# A fitted model's guesses for real and hypothetical materials

At the ML-HSE06 + spin-orbit coupling level, the junction between In0.3125Al0.6875As0.5625Sb0.4375 and InGaSb (43.75% In) on InP(001) (remark: this method failed a lab check) shows a hole barrier from the first layer into the second of -0.86 eV. At the ML-HSE06 + spin-orbit coupling level, the junction between InAlP (6.25% In) and In0.125Al0.1875Ga0.6875As on In0.1875Ga0.8125As(001) (remark: this method failed a lab check) shows a hole barrier from the first layer into the second of -0.69 eV. According to ML-HSE06 + spin-orbit coupling, In0.25Ga0.75As/GaAs0.8125Sb0.1875 on GaAs(001) (remark: this method failed a lab check) has a hole barrier from the first layer into the second of -0.19 eV. According to ML-HSE06 + spin-orbit coupling, the junction between In0.5Al0.1875Ga0.3125Sb and GaAsSb (93.75% Sb) on GaSb(110) (remark: this method failed a lab check) has a hole barrier from the first layer into the second of 0.13 eV. At the ML-HSE06 + spin-orbit coupling level, the junction between InAlAs (56.25% In) and gallium phosphide on CdS0.125Se0.875(110) (remark: this method failed a lab check) shows a hole barrier from the first layer into the second of -0.16 eV. At the ML-HSE06 + spin-orbit coupling level, the junction between ZnCdSe (56.25% Zn) and In0.5Al0.5As0.4375P0.5625 on InP(001) (remark: this method failed a lab check) shows a hole barrier from the first layer into the second of -0.44 eV. At the ML-HSE06 + spin-orbit coupling level, the junction between gallium antimonide and Hg0.3125Zn0.6875S0.125Se0.875 on InAs(001) (remark: this method failed a lab check) shows a hole barrier from the first layer into the second of 0.98 eV. At the ML-HSE06 + spin-orbit coupling level, the junction between GeSn (12.5% Sn) and SiGe (68.75% Ge) on Si0.75Ge0.25(110) (remark: this method failed a lab check) shows a hole barrier from the first layer into the second of 0.61 eV. According to ML-HSE06 + spin-orbit coupling, the junction between zinc telluride and In0.1875Al0.8125As0.5625P0.4375 on GaAs(110) (remark: this method failed a lab check) has a hole barrier from the first layer into the second of 0.90 eV. At the ML-HSE06 + spin-orbit coupling level, the junction between In0.3125Al0.4375Ga0.25N and AlGaN (12.5% Al) on Al0.25Ga0.75N(0001) (remark: this method failed a lab check) shows a hole barrier from the first layer into the second of 0.21 eV. According to ML-HSE06 + spin-orbit coupling, the junction between In0.1875Ga0.8125As0.25Sb0.75 and aluminum antimonide on In0.75Al0.25As(001) (remark: this method failed a lab check) has a hole barrier from the first layer into the second of 0.31 eV. According to ML-HSE06 + spin-orbit coupling, the junction between indium phosphide and In0.5Al0.3125Ga0.1875P on Ge(001) (remark: this method failed a lab check) has a hole barrier from the first layer into the second of 0.34 eV. At the ML-HSE06 + spin-orbit coupling level, the junction between In0.5Ga0.5As0.0625Sb0.9375 and CdSSe (56.25% Se) on ZnTe(001) (remark: this method failed a lab check) shows a hole barrier from the first layer into the second of 1.71 eV. At the ML-HSE06 + spin-orbit coupling level, the junction between In0.75Ga0.25As0.25Sb0.75 and InGaP (31.25% In) on GaAs(001) (remark: this method failed a lab check) shows a hole barrier from the first layer into the second of 1.51 eV. According to ML-HSE06 + spin-orbit coupling, the junction between InGaAs (81.25% In) and GaPSb (81.25% Sb) on InP(110) (remark: this method failed a lab check) has a hole barrier from the first layer into the second of -0.51 eV. At the ML-HSE06 + spin-orbit coupling level, the junction between InAlAs (50% In) and InAlP (56.25% In) on GaAs(001) (remark: this method failed a lab check) shows a hole barrier from the first layer into the second of 0.60 eV. According to ML-HSE06 + spin-orbit coupling, the junction between cadmium selenide and MgS0.25Se0.4375Te0.3125 on Hg0.0625Cd0.9375Se(110) (remark: this method failed a lab check) has a hole barrier from the first layer into the second of 0.15 eV. At the ML-HSE06 + spin-orbit coupling level, Al0.9375Ga0.0625As/AlAs0.8125P0.1875 on In0.25Ga0.75As(110) (remark: this method failed a lab check) shows a hole barrier from the first layer into the second of 0.08 eV. According to ML-HSE06 + spin-orbit coupling, Zn0.5625Cd0.0625Mg0.375S0.125Te0.875/In0.5Al0.5As0.75Sb0.25 on In0.0625Ga0.9375Sb(001) (remark: this method failed a lab check) has a hole barrier from the first layer into the second of -0.48 eV. According to ML-HSE06 + spin-orbit coupling, the junction between GaAsSb (43.75% Sb) and AlGaP (25% Al) on GaAs0.875P0.125(110) (remark: this method failed a lab check) has a hole barrier from the first layer into the second of 1.18 eV. At the ML-HSE06 + spin-orbit coupling level, the junction between ZnSSe (12.5% Se) and GaPSb (6.25% Sb) on Al0.75Ga0.25P(001) (remark: this method failed a lab check) shows a hole barrier from the first layer into the second of -1.17 eV. At the ML-HSE06 + spin-orbit coupling level, the junction between gallium antimonide and InGaSb (12.5% In) on InP0.75Sb0.25(001) (remark: this method failed a lab check) shows a hole barrier from the first layer into the second of -0.06 eV. According to ML-HSE06 + spin-orbit coupling, In0.8125Al0.1875Sb/AlP on GaAs(001) (remark: this method failed a lab check) has a hole barrier from the first layer into the second of 2.10 eV. At the ML-HSE06 + spin-orbit coupling level, the junction between germanium and SiGe (21.875% Ge) on Ge(110) (remark: this method failed a lab check) shows a hole barrier from the first layer into the second of 0.46 eV.